amorphous Sb62La38 oxynitride with 24% N was studied in ML-DFT (r2SCAN) (remark: a learned potential made the glass), where its ΔE_f equals -2.01 eV/atom.
Within ML-r²SCAN+D3, amorphous Sb8As9Te83 (remark: a learned potential made the glass) is found to have a ΔE_f of 0.10 eV/atom.
Within ML-r²SCAN+D3, amorphous As30Te61Se9 (remark: a learned potential made the glass) is found to have a ΔE_f of 0.11 eV/atom.
Within ML-DFT (r2SCAN), a-Ta–Si–Mg–O (15.9 at.% Ta, 11.1 at.% Si, 5.5 at.% Mg and 67.5 at.% O) (remark: a learned potential made the glass) is found to have a ΔE_f of -2.95 eV/atom.
a-GaGeSiSe (atomic ratio Ga:Ge:Si:Se = 9:27:8:56) was studied in ML-r²SCAN+D3 (remark: a learned potential made the glass), where its ΔE_f equals -0.28 eV/atom.
amorphous Sb oxynitride with 37% N was studied in ML-DFT (r2SCAN) (remark: a learned potential made the glass), where its ΔE_f equals -1.10 eV/atom.
Within ML-DFT (r2SCAN), amorphous La57Si38Y5 oxide (remark: a learned potential made the glass) is found to have a ΔE_f of -3.46 eV/atom.
Within ML-DFT (r2SCAN), a-Al–Si–Sr–O (13.5 at.% Al, 13.5 at.% Si, 12.7 at.% Sr and 60.2 at.% O) (remark: a learned potential made the glass) is found to have a ΔE_f of -3.16 eV/atom.
Within ML-DFT (r2SCAN), amorphous Si54Sr24Al22 oxynitride with 13% N (remark: a learned potential made the glass) is found to have a ΔE_f of -2.82 eV/atom.
a-Si–Sr–Al–O–N (15.6 at.% Si, 14.8 at.% Sr, 10.7 at.% Al, 52.4 at.% O and 6.5 at.% N) was studied in ML-DFT (r2SCAN) (remark: a learned potential made the glass), where its ΔE_f equals -2.93 eV/atom.
Within ML-DFT (r2SCAN), amorphous Ta43Sb33Y24 oxide (remark: a learned potential made the glass) is found to have a ΔE_f of -2.74 eV/atom.
amorphous Si51Al49 oxynitride with 35% N was studied in ML-DFT (r2SCAN) (remark: a learned potential made the glass), where its ΔE_f equals -2.28 eV/atom.